Machine-learning estimates, not calculations

We ran estimated DFT (r2SCAN) on N(i) diffusion in monoclinic hafnia (1+ charge state) and found that its migration barrier is 2.37 eV.